{"compound": "Dy2YIn3", "space_group": "Fmmm, orthorhombic", "method": "ML-DFT-r2SCAN", "electronic DOS at the Fermi energy [per eV per atom]": 0.649}
{"compound": "Sr3AuGe3", "space_group": "C2/m", "method": "ML-DFT-r2SCAN", "electronic DOS at the Fermi energy [per eV per atom]": 0.276}
{"compound": "Ca6P2Se", "space_group": "P222_1, orthorhombic", "method": "ML-DFT-r2SCAN", "electronic DOS at the Fermi energy [per eV per atom]": 0.285}
{"compound": "ZrPd4Al3", "space_group": "R-3m, rhombohedral", "method": "ML-DFT-r2SCAN", "electronic DOS at the Fermi energy [per eV per atom]": 0.490}
{"compound": "Co3RuSi8", "space_group": "Pm-3m", "method": "ML-DFT-r2SCAN", "electronic DOS at the Fermi energy [per eV per atom]": 0.315}
{"compound": "IrIn2Sn", "space_group": "Cmcm, orthorhombic", "method": "ML-DFT-r2SCAN", "electronic DOS at the Fermi energy [per eV per atom]": 0.317}
{"compound": "Th2TaInN", "space_group": "P4/mmm, tetragonal", "method": "ML-DFT-r2SCAN", "electronic DOS at the Fermi energy [per eV per atom]": 0.571}
{"compound": "CaAlPt14", "space_group": "Cmmm, orthorhombic", "method": "ML-DFT-r2SCAN", "electronic DOS at the Fermi energy [per eV per atom]": 0.94}
{"compound": "YCo4Sn5Ge2Pd9", "space_group": "R3, rhombohedral", "method": "ML-DFT-r2SCAN", "electronic DOS at the Fermi energy [per eV per atom]": 0.330}
{"compound": "Li6Ru2O", "space_group": "P4_2/mmc, tetragonal", "method": "ML-DFT-r2SCAN", "electronic DOS at the Fermi energy [per eV per atom]": 0.283}
{"compound": "Sc6Pd2Au", "space_group": "Immm, orthorhombic", "method": "ML-DFT-r2SCAN", "electronic DOS at the Fermi energy [per eV per atom]": 0.92}
{"compound": "Ba4Ga8Co3Si2Rh3", "space_group": "Cm", "method": "ML-DFT-r2SCAN", "electronic DOS at the Fermi energy [per eV per atom]": 0.420}
{"compound": "dimolybdenum nitride", "space_group": "I4_1/amd, tetragonal", "method": "ML-DFT-r2SCAN", "electronic DOS at the Fermi energy [per eV per atom]": 0.693}
{"compound": "La2MoPb2", "space_group": "C2/m, monoclinic", "method": "ML-DFT-r2SCAN", "electronic DOS at the Fermi energy [per eV per atom]": 0.460}
{"compound": "Ba3Ag4Y4", "space_group": "Cmcm, orthorhombic", "method": "ML-DFT-r2SCAN", "electronic DOS at the Fermi energy [per eV per atom]": 1.00}
{"compound": "HfNbSi2", "space_group": "Fm-3m, cubic", "method": "ML-DFT-r2SCAN", "electronic DOS at the Fermi energy [per eV per atom]": 0.497}